Surrogate-model predictions

B2 HoMg(100) on top of bcc Nb(110) / ML-estimated r²SCAN+rVV10 / work of separation (WoS): 2.84 J m⁻²
tetragonal TiAl3(101) on top of rhombohedral Y2C(0001) / ML-estimated r²SCAN+rVV10 / work of separation (WoS): 2.45 J m⁻²
Pm-3m YZn(110) on Pm-3m CsPbF3(110) / ML-estimated r²SCAN+rVV10 (remark: this method failed a lab check: work of separation) / work of separation (WoS): 1.41 J m⁻²
Pnma NaMgF3(010) on Fm-3m NaCl(110) / ML-estimated r²SCAN+rVV10 / work of separation (WoS): 0.55 J m⁻²
tetragonal MnPd(110) on top of cubic AcH2(111) / ML-estimated r²SCAN+rVV10 / work of separation (WoS): 2 J m⁻²
tetragonal TiH2(101) on top of trigonal SrSb2O6(11-20) / ML-estimated r²SCAN+rVV10 (remark: this method failed a lab check: work of separation) / work of separation (WoS): 2.61 J m⁻²
tetragonal ZnF2(101) on top of cubic Rb2Se(111) / ML-estimated r²SCAN+rVV10 / work of separation (WoS): 0.37 J m⁻²
hexagonal SrTa4O11(10-12) on top of rhombohedral CsICl2(01-12) / ML-estimated r²SCAN+rVV10 / work of separation (WoS): 0.53 J m⁻²
I4/mcm W2B(001) on Fm-3m NaCl(100) / ML-estimated r²SCAN+rVV10 (remark: this method failed a lab check: work of separation) / work of separation (WoS): 0.49 J m⁻²
Al3Sc(111)/SrO(001) interface / ML-estimated r²SCAN+rVV10 (remark: this method failed a lab check: a work of adhesion's change between two substrates) / interfacial cleavage energy: 0.79 J m⁻²
body-centered tetragonal In(101) on top of hexagonal Sc5Si3(10-10) / ML-estimated r²SCAN+rVV10 / work of separation (WoS): 2.22 J m⁻²
tetragonal LaOF(101) on top of orthorhombic Bi2O2S(021) / ML-estimated r²SCAN+rVV10 / work of separation (WoS): 0.65 J m⁻²